# Surrogate-model predictions for possibly hypothetical materials (not calculations)

* NbC/ZnO(000-1): ML-r²SCAN γ_int -1.6 J/m2
* monoclinic Ba₄CaSn₁₁O₁₆ (Pm): ML-r²SCAN hole mass 1.1 m0
* P4₂/mnm GeO₂(101) deposited on Fm-3m LuN(100): ML-r²SCAN+rVV10 (remark: this method failed a lab check) interfacial work of separation 1.3 J/m2
* monoclinic KNdTi₂O₆ (Cc), neutral oxygen vacancy (VO), O-rich limit: ML-r²SCAN defect formation enthalpy ΔH_f 5.6 eV
* KBr(001) (rock salt structure) covered by Pb(001): ML-r²SCAN+rVV10 with HSE06 band edges Schottky barrier Φ_n 2.5 eV
* triclinic TeSe₂ (P-1), selenium vacancy (VSe), growth conditions most conducive to defect formation: ML-r²SCAN+rVV10 with HSE06 band edges (remark: further charges may be stable) formation energy ΔE_f with the Fermi level at the center of the bandgap 0.8 eV
* amorphous Si51Zr36La13 oxide: ML-r²SCAN (remark: a learned potential made the glass) static dielectric constant ε_0 11
* monoclinic Hf₆ZrW₂N₅ (P2): ML-r²SCAN bulk resistivity at room temperature 32 micro-ohm cm
* amorphous AlGeBSiOx (Al:Ge:B:Si = 77:9:8:6): ML-r²SCAN+rVV10 (remark: a learned potential made the glass) Young's modulus 140 GPa
* (P,Nb)O_x-inserted amorphous SiO₂/HfO₂ (inserted cations: 75% P, 25% Nb): ML-r²SCAN (remark: a learned potential made the glass; this method failed a lab check; the HfO2 is largely crystalline) Vth change -0.47 V
* orthorhombic Cs₃OsH₇ (Fmm2), temperature: 300: ML-r²SCAN isotopically pure average lattice thermal conductivity at 300 K (r2SCAN, BTE) 1.3 W/(m K)
* Ta₂Si/Ga₂AsSb(001): ML-r²SCAN with HSE06 band edges (remark: this method failed a lab check) Schottky barrier Φ_n 0.1 eV